Surrogate-model predictions for known or invented materials (not calculations)

We ran ML-r2SCAN on Mg4AsPH2O10 in #99 (remark: without LO-TO splitting) and found that its ω_max(Γ) is 3474 1/cm. We ran ML-r2SCAN on Tb2Sm4Si2GeTe3O12 in #57 (remark: without LO-TO splitting) and found that its ω_max(Γ) is 997 1/cm. We ran ML-r2SCAN on Y2O2Se in #164 (remark: without LO-TO splitting) and found that its ω_max(Γ) is 459 1/cm. When GaAl4Sb5 in Imm2 is calculated with ML-r²SCAN+rVV10 (remark: without LO-TO splitting), the ω_max(Γ) is 332 1/cm. When SrAg2GeS4 in #23 is calculated with ML-r2SCAN (remark: without LO-TO splitting), the ω_max(Γ) is 384 1/cm. We ran ML-r2SCAN on LiAuO2 in Cmcm (remark: without LO-TO splitting) and found that its ω_max(Γ) is 633 1/cm. We ran ML-r²SCAN+rVV10 on La3YTe6 in #65 (remark: without LO-TO splitting) and found that its ω_max(Γ) is 170 1/cm. We ran ML-r2SCAN on Ba6SbPO11 in #4 (remark: without LO-TO splitting) and found that its ω_max(Γ) is 867 1/cm. We ran ML-r²SCAN+U on Sc3Al5Te in #139 (remark: without LO-TO splitting) and found that its ω_max(Γ) is 383 1/cm. We ran ML-B3LYP on Ba2YAlO5 in P21/c (remark: without LO-TO splitting) and found that its ω_max(Γ) is 827 1/cm. We ran ML-r2SCAN on MgAg2TiS4 in #121 (remark: without LO-TO splitting) and found that its ω_max(Γ) is 406 1/cm. We ran ML-r2SCAN on CaBiGaO4 in #26 (remark: without LO-TO splitting) and found that its ω_max(Γ) is 662 1/cm.